Estimates for ideal, clean interfaces

* CoAl(110)–YOF(0001) interface: ML-predicted r2SCAN+rVV10 (remark: this method failed a lab check: a work of adhesion's change between two substrates) reversible work per unit area to separate the interface into two free surfaces 0.4 J/m2
* Fd-3m SrPd2(111) on Fm-3m MgO(100): ML-predicted r2SCAN+rVV10 (remark: this method failed a lab check: work of separation) work per unit area to separate the interface into two free surfaces 0.7 J/m2
* Sc2C(0001) [P-3m1] on MgB2(0001) [P6/mmm]: ML-predicted r2SCAN+rVV10 work per unit area to separate the interface into two free surfaces 4.7 J/m2
* Hf(10-11) [P63/mmc] on RuB2(001) [Pmmn]: ML-predicted r2SCAN+rVV10 work per unit area to separate the interface into two free surfaces 5.2 J/m2
* TaN(11-20) [P-62m] on VTc(100) [Pm-3m]: ML-predicted r2SCAN+rVV10 work per unit area to separate the interface into two free surfaces 5.4 J/m2
* La(111)–polar orthorhombic hafnia-structured ZrO2(210) interface: ML-predicted r2SCAN+rVV10 (remark: this method failed a lab check: a work of adhesion's change between two substrates) reversible work per unit area to separate the interface into two free surfaces 1.8 J/m2
* HfW2(111) [Fd-3m] on La10Si8O3(10-10) [P6/mmm]: ML-predicted r2SCAN+rVV10 work per unit area to separate the interface into two free surfaces 3.5 J/m2
* BaO(100) [Fm-3m] on CoCr2O4(100) [Fd-3m]: ML-predicted r2SCAN+rVV10 work per unit area to separate the interface into two free surfaces 1.2 J/m2
* Al3Sc(111)–SrF2(111) interface: ML-predicted r2SCAN+rVV10 (remark: this method failed a lab check: a work of adhesion's change between two substrates) reversible work per unit area to separate the interface into two free surfaces 0.4 J/m2
* P63/mmc Os(0001) on Im-3m Ta(110): ML-predicted r2SCAN+rVV10 work per unit area to separate the interface into two free surfaces 6.1 J/m2
* B13C2(0001) [R-3m] on Nb2AlC(0001) [P63/mmc]: ML-predicted r2SCAN+rVV10 work per unit area to separate the interface into two free surfaces 5.6 J/m2
* R-3m Bi4Se3(0001) on Fm-3m Cs2PtCl6(111): ML-predicted r2SCAN+rVV10 (remark: this method failed a lab check: work of separation) work per unit area to separate the interface into two free surfaces 0.3 J/m2